{"formula": "trigonal SrBa2Te3", "sg": "P-3m1, No. 164", "case": "phosphorus substituting for tellurium, growth conditions giving the lowest defect formation energy", "xc": "ML-r2SCAN+rVV10 with HSE06 band edges", "remark": "further charges may be stable", "formation energy with Fermi level in mid gap [eV]": 0.99}
{"formula": "Hf2V2O9", "sg": "C2/m", "case": "interstitial H", "xc": "an ML model of the study of a defect (r2SCAN, against HSE06's band edges)", "remark": "further charges may be stable", "defect's formation energy in mid-gap, under the growth that favours it [eV]": -0.30}
{"formula": "ordered inverse spinel zinc orthotitanate", "case": "magnesium substituting for titanium", "xc": "an ML model of the study of a defect (r2SCAN, against HSE06's band edges)", "remark": "further charges may be stable", "defect's formation energy in mid-gap, under the growth that favours it [eV]": 1.05}
{"formula": "orthorhombic ZnAl2O4 (zinc aluminate)", "sg": "Pnma, No. 62", "case": "chlorine substituting for oxygen, growth conditions giving the lowest defect formation energy", "xc": "ML-r2SCAN with HSE06 band edges", "remark": "further charges may be stable", "formation energy with Fermi level in mid gap [eV]": 2.70}